Estimates, from a fitted model

For each compound: ML-estimated high-frequency relative permittivity; ML-estimated atomic volume [Å³]; ML-estimated fundamental gap [electron volts]
Ga3O5Rb = 3.00, 14.1, 4.56
K2.95Cs0.05InCl6 = 2.53, 29, 4.51
LiEu0.73Sr0.27As (Pnma) = 9.1, 23, 0.93
Mg0.7Cu0.3Yb2S4 = 6.1, 22, 1.87
CdI = 5.9, 34, 2.48
GeO = 6.1, 15.0, 1.97
BrCs7I12La2 = 3.12, 51, 4.45
Mg3PdS3Se2 = 6.7, 21, 1.63
GaKS2 = 4.07, 25, 3.65
S4Sc2Se3Sn2Zr = 10.0, 24, 0.94